A fitted model's guesses for possibly hypothetical materials (not calculations)

We ran ML-r2SCAN+rVV10 on Ga₃Ba₂GeSb₅ [Pmm2] and found that its bulk elastic modulus is 42.6 GPa.

We ran ML-r2SCAN+rVV10 with HSE06 band edges on the interface between Pb(001) and YTaO₄(010) and found that its E_c − E_F at the interface is 1.06 eV.

We ran ML-r²SCAN on amorphous Si₀.₇₁Al₀.₂₉O₁.₅₉N₀.₁₇₇ (remark: a learned potential made the glass) and found that its estimated E_g (with band tails) is 4.14 eV.

We ran ML-r²SCAN on Fr₂MgSe₂O₆ [R3̄m] and found that its CBM effective mass is 2.26 m₀.